The numbers that follow are not calculations or measurements: all are machine-learned estimates of what the specified method would give. Some random noise has been added.

For Cr on Si's site next to Sr on Si's site in Si2N2O (Cmc21), the binding energy (positive if they attract) (between neutral defects) at the estimated DFT-HSE06 level of theory is 2.2 eV.
Note on Ti on W's site next to interstitial O in 2H-WS2 (P63/mmc): Eb (neutral defects, energy released on pairing) with estimated DFT-HSE06 is about 0.5 eV.
For the V(Zn)–Ga(Zn) center in cubic ZnS, estimated DFT-HSE06 gives the E_bind (neutral defects, positive = bound) as about 3.51 eV.
The Eb (neutral pair from neutral constituents, > 0 is attractive) obtained with estimated DFT-HSE06 for the H(i)–Na(i) pair in zinc-blende carborundum is 1.7 eV.
What does estimated DFT-HSE06 give for the pair binding energy (neutral defects, positive means attraction) of a defect pair of H at an interstitial site and Ni at an interstitial site (Hᵢ–Niᵢ) in h-BN (P6₃/mmc)? about 2.3 eV.
The entry for the V_In-Li_i associate in InP (indium(III) phosphide) records the estimated DFT-HSE06 binding energy (positive if they attract) (between neutral defects) as 2.6 eV.
Property: association energy for neutral defects (energy cost of separating the pair); system: the (B_{Hf}–Nb_{i}) defect complex in monoclinic HfO2; estimated DFT-HSE06 value: 6.57 eV.
Note that the estimated DFT-HSE06 binding energy (positive if they attract) (between neutral defects) for a Ti–Cl defect pair (Ti_i–Cl_i) in rutile GeO2 is 3.9 eV.
The estimated DFT-HSE06 data give the complex binding energy for neutral defects (energy released on pairing) for interstitial Mo next to interstitial Na in zinc-blende GaP (F-43m) as 0.04 eV.
Going by estimated DFT-HSE06, the binding energy (positive if bound) for neutral defects for a Bi–Zr defect pair (BiGa–ZrGa) in GaAs (gallium arsenide) should be 0.9 eV.
Estimated DFT-HSE06 | interstitial Nb next to interstitial Ru in ZnTe (F-43m) | pairing energy (positive means attraction) for neutral pair from neutral constituents | 2.1 eV
If you need the binding energy (positive if they attract) (between neutral defects) for the P_Zr-V_Si associate in zircon-type ZrSiO4, estimated DFT-HSE06 gives about 6.76 eV.
